Neural-network predictions for materials that may not exist:

With an ML model of the study of a defect (r2SCAN, against HSE06's band edges, with one trapped carrier's self-interaction removed), we obtain for K on Ba's site in BaSe3 [P-421m] (remark: further charges may be stable) a formation energy of the defect with the Fermi level at mid-gap, under growth conditions that favour it of -0.02 eV. Calculations on Li on Ca's site in Ca2Sn [Pnma] (in the growth that favours it most) with ML-r2SCAN with HSE06 band edges (remark: further charges may be stable) yield a midgap formation energy of 0.03 eV. With ML-r2SCAN+rVV10 with HSE06 band edges, we obtain for Al on the Zn site in ordered Mg0.75Zn0.25Se [P-43m] (at the allowed chemical potentials that minimize its formation energy) (remark: further charges may be stable) a midgap formation energy of -0.52 eV. Calculations on Zr on V's site in LaVSe4 [I41/amd] with an ML model of the study of a defect (r2SCAN, against HSE06's band edges, with one trapped carrier's self-interaction removed) (remark: further charges may be stable) yield a formation energy of the defect with the Fermi level at mid-gap, under growth conditions that favour it of 1.50 eV. With ML-r2SCAN+rVV10 with HSE06 band edges, we obtain for As vacancy in Sr3Al2As4 [Pnnm] (in the growth that favours it most) (remark: further charges may be stable) a midgap formation energy of 1.36 eV. Calculations on Si on the Al site in AlInAg2Se4 [I-4] (at the allowed chemical potentials that minimize its formation energy) with ML-r2SCAN+rVV10 with HSE06 band edges (remark: further charges may be stable) yield a midgap formation energy of 0.38 eV. Calculations on Li on the Ca site in CaSiB2O6 [R-3] (at the allowed chemical potentials that minimize its formation energy) with ML-r2SCAN with HSE06 band edges (remark: further charges may be stable) yield a midgap formation energy of 0.02 eV. Calculations on Y on W's site in Y2W3O12 [R-3c] (in the growth that favours it most) with ML-r2SCAN with HSE06 band edges (remark: further charges may be stable) yield a midgap formation energy of 5.49 eV. With ML-r2SCAN with HSE06 band edges, we obtain for interstitial K in KIn3S5 [C2/m] (in the growth that favours it most) (remark: further charges may be stable) a midgap formation energy of 1.06 eV. Calculations on Nd on the Cu site in enargite (Cu3AsS4) (at the allowed chemical potentials that minimize its formation energy) with ML-r2SCAN with HSE06 band edges (remark: further charges may be stable) yield a midgap formation energy of 2.92 eV. With an ML model of the study of a defect (r2SCAN+rVV10, against HSE06's band edges), we obtain for a Cu interstitial in ordered Sn0.5Ge0.5As [Pm] (remark: further charges may be stable) a formation energy of the defect with the Fermi level at mid-gap, under growth conditions that favour it of 0.88 eV. Calculations on Sb on the Sm site in Sm2GeB2O8 [P-1] (at the allowed chemical potentials that minimize its formation energy) with ML-r2SCAN with HSE06 band edges (remark: further charges may be stable) yield a midgap formation energy of 1.18 eV. With an ML model of the study of a defect (r2SCAN, against HSE06's band edges), we obtain for an Al interstitial in RhTiSb [F-43m] (remark: further charges may be stable) a formation energy of the defect with the Fermi level at mid-gap, under growth conditions that favour it of 3.09 eV. With ML-r2SCAN+rVV10 with HSE06 band edges, we obtain for Ru on the Ge site in ordered GeS0.5Se0.5 [R3m] (at the allowed chemical potentials that minimize its formation energy) (remark: further charges may be stable) a midgap formation energy of 1.72 eV. With ML-r2SCAN+rVV10 with HSE06 band edges, we obtain for Li on Ge's site in GeSe2 [I-42d] (in the growth that favours it most) (remark: further charges may be stable) a midgap formation energy of 1.29 eV. Calculations on I on O's site in ZnO [P63mc] (in the growth that favours it most) with ML-r2SCAN with HSE06 band edges (remark: further charges may be stable) yield a midgap formation energy of 0.87 eV. With an ML model of the study of a defect (r2SCAN+rVV10, against HSE06's band edges), we obtain for a Ni interstitial in MnCu2GeTe3S [Cm] (remark: further charges may be stable) a formation energy of the defect with the Fermi level at mid-gap, under growth conditions that favour it of 1.50 eV. Calculations on interstitial C in In7GaP8 [F-43m] with an ML model of the study of a defect (r2SCAN+rVV10, against HSE06's band edges) (remark: further charges may be stable) yield a formation energy of the defect with the Fermi level at mid-gap, under growth conditions that favour it of 4.45 eV. With ML-r2SCAN with HSE06 band edges, we obtain for a Ge-on-Al antisite defect in Al2SrGe2O8 [P-1] (at the allowed chemical potentials that minimize its formation energy) (remark: further charges may be stable) a midgap formation energy of -0.46 eV. Calculations on Co on the Ge site in Ba2GeO3 [Pm] with an ML model of the study of a defect (r2SCAN, against HSE06's band edges) (remark: further charges may be stable) yield a formation energy of the defect with the Fermi level at mid-gap, under growth conditions that favour it of 1.01 eV. Calculations on Mg on the In site in InZn2CuSe4 [I-42m] (at the allowed chemical potentials that minimize its formation energy) with ML-r2SCAN with HSE06 band edges (remark: further charges may be stable) yield a midgap formation energy of 0.26 eV. With ML-r2SCAN with HSE06 band edges, we obtain for Hg on P's site in Sr2HgP2 [I4/mmm] (in the growth that favours it most) (remark: further charges may be stable) a midgap formation energy of 1.18 eV. Calculations on Pr on Ca's site in Ca5Bi3F [I4/mcm] (in the growth that favours it most) with ML-r2SCAN+rVV10 with HSE06 band edges (remark: further charges may be stable) yield a midgap formation energy of 0.19 eV. With ML-r2SCAN+rVV10 with HSE06 band edges, we obtain for F on Se's site in Ag2Al2Te3Se [C2] (in the growth that favours it most) (remark: further charges may be stable) a midgap formation energy of 2.11 eV.